ML-r2SCAN on a learned potential's paths gives Rh migration by the vacancy mechanism in Rh2MnTi in I4/mmm (path: the easiest) a migration energy ΔE_m of 2.10 eV.
ML-r2SCAN on a learned potential's paths gives Al vacancy (V_Al) diffusion in Ti3AlIn4C3 in P-62m (path: the easiest) a migration energy ΔE_m of 0.86 eV.
ML-r2SCAN on a learned potential's paths gives Ga vacancy (V_Ga) diffusion in In4Ga2Ir3Pt in Pca2_1 (path: the easiest) a migration energy ΔE_m of 1.98 eV.
ML-r2SCAN on a learned potential's paths predicts that Ga migration by the interstitial mechanism in LaYGa2O6 in Fddd (charge: 1, path: the easiest) has a migration energy ΔE_m of 0.82 eV.
ML-HSE06 on a learned potential's paths predicts that O migration by the vacancy mechanism in Ba2Ti3O8 in C2/m (charge: -2, path: the easiest) has a migration energy ΔE_m of 0.55 eV.
ML-r2SCAN+rVV10 on a learned potential's paths gives interstitial Te diffusion in CdZn3Te4 in P-43m (path: the easiest) a migration energy ΔE_m of 0.19 eV.
ML-r2SCAN on a learned potential's paths predicts that La vacancy (V_La) diffusion in LaGaO3 in Pnma (ion charge: 3, path: the easiest) has a migration energy ΔE_m of 3.63 eV.
ML-r2SCAN on a learned potential's paths predicts that N vacancy (V_N) diffusion in FeScGaAlN4 in P-3m1 (path: the easiest) has a migration energy ΔE_m of 2.08 eV.
ML-r2SCAN on a learned potential's paths gives Cu migration by the vacancy mechanism in Cu2(SbO4)F in C2/c (charge: 2, path: the easiest) a migration energy ΔE_m of 1.17 eV.
ML-HSE06 on a learned potential's paths gives O vacancy (V_O) diffusion in FeSn(PO4)2 in P2_1/m (ion charge: -2, path: the easiest) a migration energy ΔE_m of 1.00 eV.
ML-r2SCAN+U on a learned potential's paths gives O vacancy (V_O) diffusion in MnPtO2 in R-3m (path: the easiest) a migration energy ΔE_m of 2.97 eV.
ML-HSE06 on a learned potential's paths gives interstitial Te diffusion in Mg2Al2CdTe6 in Pmn2_1 (path: the easiest) a migration energy ΔE_m of 0.36 eV.
ML-r2SCAN on a learned potential's paths gives O migration by the vacancy mechanism in KNbO4 in P21/c (charge: -2, path: the easiest) a migration energy ΔE_m of 0.76 eV.
ML-r2SCAN on a learned potential's paths gives interstitial Pt diffusion in Pt2Zn in I4/mmm (path: the easiest) a migration energy ΔE_m of 0.67 eV.
ML-HSE06 on a learned potential's paths gives Se vacancy (Vac_Se) diffusion in Gd4VO4Se4 in C2/m (ion charge: 3, path: the easiest) a migration energy ΔE_m of 0.75 eV.
ML-r2SCAN on a learned potential's paths predicts that interstitial Fe diffusion in L12 Fe3Ge (path: the easiest) has a migration energy ΔE_m of 0.44 eV.
ML-HSE06 on a learned potential's paths gives Bi vacancy (V_Bi) diffusion in BiB7O12 in P1 (ion charge: 2, path: the easiest) a migration energy ΔE_m of 2.32 eV.
ML-r2SCAN on a learned potential's paths gives Ga vacancy (V_Ga) diffusion in Th3Ga2 in P4/mbm (path: the easiest) a migration energy ΔE_m of 1.28 eV.
ML-r2SCAN on a learned potential's paths predicts that Mn vacancy (V_Mn) diffusion in Mn2C in I4/mcm (path: the easiest) has a migration energy ΔE_m of 1.36 eV.
ML-r2SCAN on a learned potential's paths predicts that Si vacancy (V_Si) diffusion in Si2In2O5 in Ima2 (ion charge: 2, path: the easiest) has a migration energy ΔE_m of 1.86 eV.
ML-HSE06 on a learned potential's paths gives interstitial Al diffusion in Al8As7P in F-43m (ion charge: 3, path: the easiest) a migration energy ΔE_m of 1.34 eV.
ML-HSE06 on a learned potential's paths predicts that Lu vacancy (V_Lu) diffusion in Lu2O3 in Ia-3 (ion charge: 3, path: the easiest) has a migration energy ΔE_m of 2.46 eV.
ML-HSE06 on a learned potential's paths gives S migration by the vacancy mechanism in InFe3Pd2S7 in P1 (charge: -2, path: the easiest) a migration energy ΔE_m of 0.91 eV.
ML-r2SCAN on a learned potential's paths predicts that C vacancy (V_C) diffusion in C10H20ClNO3 in Cc (ion charge: 2, path: the easiest) has a migration energy ΔE_m of 1.00 eV.